| crystal | symmetry | system | method | remark | result |
|---|---|---|---|---|---|
| Sr$_3$CrTi$_2$O$_9$ | C2/m | - | ML-hybrid DFT (HSE06) | - | high-frequency dielectric constant 5.55 |
| Ba$_5$Sc$_6$Pa$_4$Ge$_9$O$_{42}$ | Pm | - | ML-DFT (r2SCAN) | - | predicted E$_{gap}$ 3.53 eV |
| amorphous Si79Y21 oxide | - | - | ML-DFT (r2SCAN) | a learned potential made the glass | static relative permittivity 6.15 |
| amorphous Sb$_9$Si$_9$Te$_{69}$S$_{13}$ | - | - | an ML model of a learned potential | - | dens. 5.10 g/cm^3 |
| Mn2Al6Zn3C3 | R3m | - | ML-DFT (r2SCAN) | - | ΔH$_f$ -0.12 eV atom⁻¹ |
| amorphous P0.9Sr0.1O2.35 on GaN | - | - | ML-r²SCAN with hybrid band edges | a learned potential made the glass; this method failed a lab check | conduction-band offset ΔE$_c$ (P$_{0.9}$Sr$_{0.1}$O$_{2.35}$ relative to GaN) 4.72 eV |
| film of a-La$_{0.9}$Sc$_{0.1}$O$_{1.5}$ on GaN | - | - | ML-r²SCAN with hybrid band edges | a learned potential made the glass; this method failed a lab check | conduction-band offset ΔE$_c$ (La$_{0.9}$Sc$_{0.1}$O$_{1.5}$ relative to GaN) 1.72 eV |
| BaSc$_{16}$Ge$_7$Se$_{32}$ | P$\bar{4}$3m | - | ML-HSEsol | - | ΔH$_f$ -1.47 eV atom⁻¹ |
| BaMg$_3$(CO$_3$)$_4$ | R32 | point defect $\mathrm{N_{O}}$ | ML-hybrid DFT (HSE06) | further charges may be stable | charge-state transition level (+1/0) referenced to the VBM 0.32 eV |
| Ir (111)/rock salt-type NbC (110) | - | - | ML-r²SCAN+rVV10 | this method failed a lab check | work of separation W$_{sep}$ 4.90 J m-2 |
| K$_2$Ir$_3$Sb$_3$ | P6$_3$/mcm | - | ML-hybrid DFT (HSE06) | - | predicted E$_{gap}$ 0.00 eV |
| rhombohedral Bi$_2$Te$_3$ (0001)/orthorhombic AgCd$_2$GaS$_4$ (010) junction | - | - | ML-r²SCAN+rVV10 | this method failed a lab check | work of separation W$_{sep}$ 0.28 J m-2 |
| In$_{0.3125}$Ga$_{0.6875}$Sb–InAs$_{0.875}$Sb$_{0.125}$ heterointerface, pseudomorphic on In$_{0.25}$Al$_{0.75}$Sb(001) | - | - | ML-HSE06 + SOC | this method failed a lab check | valence band discontinuity ΔE$_v$ (positive if higher in In$_{0.3125}$Ga$_{0.6875}$Sb) 0.38 eV |
| amorphous Si$_{0.62}$Al$_{0.24}$B$_{0.14}$O$_{0.589}$N$_{0.814}$ | - | - | ML-r²SCAN with HSE06's shift | a learned potential made the glass; this method failed a lab check | predicted E$_g$ (Tauc) 4.97 eV |
| AgCuAl$_2$O$_4$ | P$\bar{6}$m2 | point defect $\mathrm{Li_{i}}$, in the growth that favours it most | ML-r²SCAN with HSE06 band edges | further charges may be stable | formation energy for E$_F$ in the middle of the band gap 2.91 eV |
| (0001)-oriented AuAg$_2$ surface | P$\bar{3}$m1 | - | ML-DFT (r2SCAN) | - | workfunction 4.51 eV |
| ScNb$_2$Ti$_2$ | P4/mbm | - | ML-DFT (r2SCAN) | - | ΔH$_f$ 0.10 eV atom⁻¹ |
| Co (0001)/monolayer arsenene junction | - | - | ML-r²SCAN+rVV10 | - | unrelaxed interfacial cleavage energy 1.54 J m-2 |
| amorphous 57.9HfO$_2$–26.3ZrO$_2$–10.5TiO$_2$–5.3Al$_2$O$_3$ (mol%) | - | - | ML-r²SCAN with HSE06's shift | a learned potential made the glass; this method failed a lab check | predicted E$_g$ (Tauc) 4.45 eV |
| Sn3As4 | Pnma | (210) surface | ML-DFT (r2SCAN) | - | ionisation energy 5.05 eV |
| (01$\bar{1}$8)-oriented Mg$_2$HfB$_6$ surface | R$\bar{3}$m | - | ML-DFT (r2SCAN) | - | workfunction 3.93 eV |
| amorphous B61H13N26 at 2.803 g/cm³ | - | - | ML-r²SCAN+rVV10 | a learned potential made the glass | energy of formation ΔE$_f$ -0.30 eV atom⁻¹ |
| FeCo | Pm-3m | (110) surface | ML-RPBE | - | energy of carbon adsorption with the revised Perdew–Burke–Ernzerhof (RPBE) functional 1.84 eV |
| ScSb$_3$O$_6$ | C2 | - | ML-HSEsol | - | predicted E$_{gap}$ 3.42 eV |
| La$_2$Pd$_3$Sn$_2$ | C2/m | - | ML-DFT (r2SCAN) | - | bare plasma frequency ω$_{pl}$ 3.37 eV |
| WCr$_4$Ir | F$\bar{4}$3m | - | ML-DFT (r2SCAN) | - | K$_0$ 303 GPa |
| KSiF5 | Imm2 | (121) surface, from the bulk band edges | ML-DFT (r2SCAN) | - | ionisation energy 9.59 eV |
| NaHg$_2$O$_2$I | P6$_2$22 | - | ML-DFT (r2SCAN) | - | shear elastic modulus 11.9 GPa |
| (100)-oriented Co$_3$Sb surface | Pmmn | - | ML-DFT (r2SCAN) | - | workfunction 4.54 eV |
| H$_7$C$_7$SO | P6$_3$cm | - | ML-hybrid DFT (HSE06) | - | high-frequency dielectric constant 2.95 |
| CsNa2TlF6 | R3 | - | ML-DFT (r2SCAN) | - | valence-band hole effective mass 23.1 m0 |
| TlSi$_6$ | P$\bar{3}$m1 | - | ML-r²SCAN+rVV10 | - | shear elastic modulus 36.2 GPa |